Source of all values: a machine-learned model estimating the named method's output, not calculations or measurements. Some random noise has been added.

The ML-predicted r2SCAN meta-GGA number for the segregation energy (energy change on moving the dopant from inside the semiconductor to its most stable interface site) of one Cr atom in an interstitial position at the buried interface of ZrGe2-covered Ge(110) (remark: an idealized interface) is -2.2 eV.
Within the ML-predicted r2SCAN+rVV10 approximation, the relaxed separation work (lower of the values for leaving the impurity on the film or on the substrate) for Al(001) bonded to B-terminated aluminium diboride-structured AlB2(0001) with 9.7 atoms of H per square nanometre in between (remark: this method has passed no lab check, and failed one on pairs that react) takes the value 1.3 J/m².
The ML-predicted r2SCAN+rVV10 result for the relaxed work of separation (cost per unit area of detaching the film, with the impurity on the more favourable face) of fluorite-structured CaF2(111) covered first with 7.9 atoms of Si per square nanometre and then with Ta(110) (remark: this method failed a lab check: a work of adhesion's change between two substrates) is 0.4 J/m².
The entry for a single Mg atom replacing Si at the interface that SiGe(100) forms with LaIr2 (remark: an idealized interface) records the ML-predicted r2SCAN meta-GGA segregation energy per dopant atom as about -2.6 eV.
Going by ML-predicted r2SCAN+rVV10, the separation energy per unit area (after relaxation, impurity kept on the side that minimizes the energy) for Pt(111) on delafossite-structured PdCoO2(01-12) with 6.8 atoms of S per square nanometre trapped beneath the film (remark: this method has passed no lab check, and failed one on pairs that react) should be about 0.8 J/m².
If ML-predicted HSE06 hybrid DFT is used for the complex formed when interstitial Pd joins a complex of one vacancy and three C on adjoining lattice sites in α-Ge (remark: all defects neutral), the resulting interstitial-to-cluster binding energy is 3.06 eV.
